Q: What does ML-r2SCAN give for Bi1 Ca2 K3 O6 [C2/m, No. 12]?
A: The estimated energy band gap is 2.4 eV.

Q: What does an ML model of a dielectric-dependent hybrid with spin–orbit coupling give for the BaSnO3/CaGeO3 heterojunction grown on CaZr0.5Ti0.5O3(001) (remark: this method failed a lab check)?
A: The conduction-band offset (CaGeO3 minus BaSnO3) is 0.5 eV.

Task: estimate the ML-r2SCAN+rVV10 result for a (10-14)-oriented surface of Ba1 N2 Zr1 [R-3m, No. 166].
Answer: E_vac − E_VBM 2.6 eV

Q: What does an ML model of the study of adsorption in HSE06 (starting from r2SCAN's structures) give for a (1 0 0)-oriented surface of Ga2 Sc8 Sn1 [C2/m, No. 12]?
A: The ΔE_ads(CO) at the HSE06 level is -3.3 eV.